Estimated by a model fitted to DFT

At the ML-predicted HSE06 level, the Sc_Zr-V_Zr complex in monoclinic ZrO2 (remark: shallow levels aren't counted) shows a thermodynamic charge transition level (-1/-2) from the valence band of 2.14 eV.

According to surrogate HSE06, a complex of Fe at an Al site and an Al interstitial in wurtzite AlN [P63mc] has a fixed-charge binding energy (q = +2) of 2.81 eV.

At the surrogate HSE06 level, Ca occupying one Zn site with an empty Zn lattice site as its nearest neighbour in zinc-blende ZnSe shows a fixed-charge binding energy for Ca_Zn(0) + v_Zn(0) → Ca_Zn–v_Zn(0) of 0.44 eV.

According to ML-estimated r2SCAN, Ru interstitial in the +3 charge state in Si2N2O [Cmc21] (orthorhombic) has a long-range migration barrier of 0.96 eV.

At the estimated HSE06 level, a complex of Br substituting for N and Cl substituting for N in wurtzite GaN (remark: shallow levels aren't counted) shows a transition level above valence band (+4/+2) of 2.16 eV.

According to estimated r2SCAN, Si-site La with an adjacent Si vacancy, q = +3 in SiC (3C) has a rate-limiting migration barrier of 5.79 eV.

According to estimated HSE06, a P_Si substitution beside substitutional Li on the Si sublattice in quartz (SiO2) [P3221] has a binding energy for all-neutral constituents of 6.31 eV.

According to surrogate HSE06, W on Al's site next to interstitial Be in zinc-blende AlAs [F-43m] (remark: shallow levels aren't counted) has a location of ε(0/-1) above the valence band edge of 1.83 eV.

According to ML-estimated HSE06, the interstitial Sb atom [0] in germanium has an activation energy for migration of 0.65 eV.

At the ML-estimated r2SCAN level, substitutional Ti on the Cd sublattice diffusing with a Cd vacancy in the 0 charge state in CdTe (zinc-blende) shows a migration enthalpy of 1.4 eV.

According to ML-HSE06, one Be atom in place of a host Al atom adjacent to a single F interstitial in sapphire (Al2O3) has an energy gain upon Be_Al(0) + F_i(0) → Be_Al–F_i(0) of 1.38 eV.

At the ML-estimated HSE06 level, interstitial Zn beside an Al atom occupying a Zn site in wurtzite ZnO shows a binding energy, neutral complex from neutral partners of -0.68 eV.

At the ML-predicted HSE06 level, Al at a site normally held by Zn directly beside Be occupying one Ga site in InGaZnO4 [P2/m] (an ordered alloy) shows a binding energy of the pair in charge state +1 of 0.06 eV.

According to ML-HSE06, the Hf_Ga-Re_Ga pair in zinc-blende GaSb has a binding energy (positive if they attract) (Fermi level at the valence band's top) of -0.19 eV.

According to ML-estimated HSE06, the nearest-neighbour pair of a single Cl interstitial and the Zn-on-Ga substitution in β-Ga2O3 has a complex binding energy, Zn_Ga(-1) + Cl_i(-1) → Zn_Ga–Cl_i(-2) of 0.06 eV.

According to ML-estimated HSE06, a nearest-neighbor pair of Zr at a Ce site and Sc substituting for Ce in fluorite CeO2 has a binding energy (positive if they attract) (Sc_Ce(0) + Zr_Ce(0) → Sc_Ce–Zr_Ce(0)) of 0.38 eV.

According to surrogate HSE06, an extra, interstitial F atom beside O on the C site in diamond has a binding energy evaluated at mid-gap of 3.18 eV.

According to ML-HSE06, a single P atom replacing O adjacent to Cd substituting for Mg in rock-salt MgO has a neutral complex dissociation energy of 0.48 eV.

According to ML-predicted HSE06, the Ge_Al-Hf_Al complex in rhombohedral LaAlO3 [R-3c] has an equilibrium binding energy at the conduction band's bottom of 0.23 eV.

According to ML-estimated HSE06, a nearest-neighbor pair of F at an O site and a B_Sn substitution in litharge-type SnO has an energy released by the reaction B_Sn(-1) + F_O(+1) → B_Sn–F_O(0) of 0.56 eV.

According to ML-predicted HSE06, K replacing a Mo atom beside C replacing a S atom in 2H-MoS2 has a binding energy (attraction positive) for C_S(-1) + K_Mo(-1) → C_S–K_Mo(-2) of 1.1 eV.

At the ML-predicted HSE06 level, the nearest-neighbour configuration of substitutional Nb on the Hf site and Be at a site normally held by Hf in polar orthorhombic HfO2 (remark: shallow levels aren't counted) shows a ε(-1/-2) − E_V of 4.28 eV.

At the ML-HSE06 level, one Fe atom in an interstitial position and Te substituting for Si on neighbouring sites in diamond cubic Si [Fd-3m] (remark: shallow levels aren't counted) shows a +2/+1 level below the conduction band minimum of 0.58 eV.

According to ML-estimated r2SCAN, vacancy-mediated B_Zr (V_Zr partner) in ZrN (rock-salt) has an activation energy for migration of 3.06 eV.